| Crystal | Space group | Theory | Threshold energy for direct absorption of 10 per micrometer [eV] |
|---|---|---|---|
| FInHgTe$_4$ | I-4 | ML-r2SCAN shifted to the HSE06 gap + SOC | 1.61 |
| Cs2KPuF6 | R-3m | ML-r2SCAN+U shifted to the HSE06 gap | 7.47 |
| ZnGaSbTe | Pmn21 | ML-r2SCAN+rVV10 shifted to the HSE06 gap | 2.36 |
| InO(OH) | Pmn2$_1$ | ML-r2SCAN shifted to the HSE06 gap | 4.83 |
| CdCo4(TeO3)4Cl2 | C2/c | ML-r2SCAN+U+rVV10 shifted to the HSE06 gap | 4.71 |
| AlGa$_2$H$_9$N$_3$F$_9$ | P2$_1$ | ML-r2SCAN+rVV10 shifted to the HSE06 gap | 8.97 |
| monoclinic WNbSc2HfN7 | Cm | ML-r2SCAN shifted to the HSE06 gap | 2.81 |
| RbLa3F10 | Fm-3m | ML-r2SCAN shifted to the HSE06 gap | 9.48 |
| Cu$_8$GeSe$_6$ | Pna2$_1$ | ML-r2SCAN shifted to the HSE06 gap | 2.21 |
| KBa$_3$RhO$_6$ | P-3 | ML-r2SCAN shifted to the HSE06 gap | 1.66 |
| Ba$_2$TiS$_4$ | P2$_1$/m | ML-r2SCAN+rVV10 shifted to the HSE06 gap | 3.71 |
| K$_4$LuRuF$_{11}$ | P6$_3$ | ML-r2SCAN shifted to the HSE06 gap | 6.81 |
| TlSrIO$_6$ | P312 | ML-r2SCAN shifted to the HSE06 gap | 4.45 |
| Cs3AgSi4 | Pmmn | ML-r2SCAN shifted to the HSE06 gap | 2.00 |
| Na2UNpN4 | P2/m | ML-r2SCAN shifted to the HSE06 gap | 2.51 |
| PbCrTeO$_6$ | P-31c | ML-r2SCAN shifted to the HSE06 gap | 2.13 |
| Hf$_{14}$Br$_{20}$N$_2$O$_3$S | P-1 | ML-r2SCAN+rVV10 shifted to the HSE06 gap | 1.65 |
| Cs$_7$Co$_4$F$_{15}$ | P2$_1$/c | ML-r2SCAN+U shifted to the HSE06 gap | 7.37 |
| GeSi$_5$ | Pmma | ML-r2SCAN+rVV10 shifted to the HSE06 gap | 2.96 |
| Sr$_2$As$_2$O$_7$ | C2/m | ML-r2SCAN shifted to the HSE06 gap | 6.60 |
| Ba$_{10}$Ta$_3$Ti$_5$As$_2$O$_{30}$ | P2$_1$3 | ML-r2SCAN+U shifted to the HSE06 gap | 2.83 |
| Rb2CaV2O7 | P-1 | ML-r2SCAN shifted to the HSE06 gap | 5.32 |
| C$_{30}$H$_{30}$Gd$_2$N$_2$O$_{16}$ | P-1 | ML-r2SCAN+rVV10 shifted to the HSE06 gap | 4.75 |
| KLa$_2$(SeO$_4$)$_2$(OH)$_2$ | C2/m | ML-r2SCAN shifted to the HSE06 gap | 5.05 |